Rough figures, taken from calculations and perturbed at random

rutile TiO2, nearest-neighbour pair of the Ti vacancy and a single Nb atom replacing Ti; approximate HSE06 (remark: sensitive to the host's soft mode; the host may rearrange around Nb_Ti–v_Ti(+1); the host may rearrange around v_Ti(0)); binding energy (Fermi level at the host's own trapped hole's level): 0.55 eV
2H-WSe2 in P63/mmc, Cl on Se's site next to Re on W's site; approximate HSE06 (remark: the donor level of Re_W is probably too deep); complex binding energy, Cl_Se(0) + Re_W(0) → Cl_Se–Re_W(0): 0.44 eV
wurtzite GaN, Ga vacancy and O occupying one N site on neighbouring sites; approximate HSE06; binding energy (positive if they attract) (O_N(+1) + v_Ga(-3) → O_N–v_Ga(-2)): 2.12 eV
bixbyite In2O3 in Ia-3, Ga replacing an In atom beside Al on the In site; approximate HSE06; complex binding energy with E_F at mid-gap: -0.02 eV